# ML estimates for possibly hypothetical materials

film of ZnSe(100) on BaH₂(100); ML-r²SCAN+rVV10; shortest distance across 1.66 Å
film of AlSb(110) on Sr₂Ru₃O₁₀(110); ML-r²SCAN+rVV10; shortest distance across 1.69 Å
film of PaAs(100) on Ba₂MgWO₆(100); ML-r²SCAN+rVV10; shortest distance across 2.23 Å
P4/mmm BaNb4O6(001) on I4/mmm Bi2O2Se(112); ML-r²SCAN+rVV10; shortest distance across 2.16 Å